Crystal  Space group  System  Method  Remark  Result
BaMg10Zn2  Fmmm  -  ML-DFT-r2SCAN  -  unscreened plasma frequency 4.33 eV
amorphous Sn0.4In0.39Zn0.21Ox  -  -  ML-r2SCAN+rVV10  a learned potential made the glass  modulus of elasticity 114 GPa
Ni2In3 on AlSb (001)  -  -  ML-DFT-r2SCAN  -  areal energy density of the interface 0.76 J/m2
MgS0.3125Se0.6875/Cd0.125Mg0.875Se on InP(001)  -  -  ML-HSE06 + spin-orbit coupling  this method failed a lab check  VBO (MgS0.3125Se0.6875 − Cd0.125Mg0.875Se) -0.28 eV
(11-1)-oriented LiIn8CoCu surface  C2/m, No. 12  -  ML-DFT-r2SCAN  -  γ_surf 0.61 J/m2
YGeF7  P21/c  -  ML-r2SCAN and PBEsol+U  -  optical dielectric constant 2.20
Zn0.375Mg0.625S0.1875Te0.8125/MgS1−xTex (x = 0.5) heterojunction (substrate: InP(110))  -  -  ML-HSE06 + spin-orbit coupling  this method failed a lab check  VBO (Zn0.375Mg0.625S0.1875Te0.8125 − MgS0.5Te0.5) 0.53 eV
ZnCaO2  I-42d  -  ML-DFT-r2SCAN  -  ε(0) 9.2
Tc3Cr gate electrode on amorphous Al2O3  -  -  ML-DFT-r2SCAN  a learned potential made the glass  rigid work of separation 2.25 J/m2
NaAm(CO3)2  Pmc2_1, No. 26  -  ML-r2SCANh  -  predicted VBM–CBM gap 2.01 eV
Ag2CdSiTeS3  Cm, No. 8  -  ML-DFT-r2SCAN  -  r2SCAN-BTE orientationally averaged lattice thermal conductivity at room temperature in the isotopically pure limit 0.62 W/m·K
(11-1)-oriented CsKHfS3 surface  C2/c, No. 15  -  ML-r2SCAN+rVV10  -  E_vac − E_VBM 4.61 eV
(100)-oriented FeHSe2 surface  Pca2_1, No. 29  -  ML-r2SCAN+rVV10  -  γ_surf 0.24 J/m2
FeAs2 (010)/SiSe2 (010)  -  -  ML-r2SCAN+rVV10 with HSE06 band edges  -  VBO (FeAs2 − SiSe2) 0.74 eV
C4H4Ag2O4S  P2_1/c, No. 14  interstitial O (O_i)  ML-r2SCAN with HSE06 band edges  further charges may be stable  (+/0) CTL above the VBM 0.44 eV
Ge/In0.3125Ga0.6875As0.8125P0.1875 heterojunction (substrate: GaAs(001))  -  -  ML-HSE06 + spin-orbit coupling  this method failed a lab check  CBO (In0.3125Ga0.6875As0.8125P0.1875 − Ge) -0.15 eV
NaCaPbBrCl4  Cm, No. 8  -  ML-DFT-HSE06  -  predicted VBM–CBM gap 4.57 eV
1L-PbI2/Cd (10-10)  -  -  ML-r2SCAN+rVV10  -  unrelaxed W_sep 0.25 J/m2
film of InBi (001) on Fe3C (010)  -  -  ML-r2SCAN+rVV10  this method failed a lab check  separation work 1.98 J/m2
(152)-oriented Ga2Ge2S7 surface  Imm2, No. 44  -  an ML model of the study of adsorption in HSE06 (starting from r2SCAN+rVV10's structures)  -  oxygen adsorption energy calculated with the HSE06 hybrid functional 1.86 eV
amorphous Ge0.08Si0.53Se0.39  -  -  ML-r2SCAN+rVV10  a learned potential made the glass  formation energy per atom -0.12 eV atom⁻¹
amorphous silicon scandium titanium oxynitride (Sc/(Si+Sc+Ti) = 0.41, Ti/(Si+Sc+Ti) = 0.06, N/(N+O) = 0.37)  -  -  ML-DFT-r2SCAN  a learned potential made the glass  predicted bandgap with tail states 2.50 eV
amorphous B56Si44 oxynitride with 22% N  -  -  ML-DFT-r2SCAN  a learned potential made the glass  static dielectric constant 4.10
BaxPb1−xHfO3 (x = 0.5)/PbZrxHf1−xO3 (x = 0.75) heterojunction (substrate: PrScO3(001))  -  -  an ML model of a dielectric-dependent hybrid + spin-orbit coupling  this method failed a lab check  CBO (PbZr0.75Hf0.25O3 − Ba0.5Pb0.5HfO3) -0.70 eV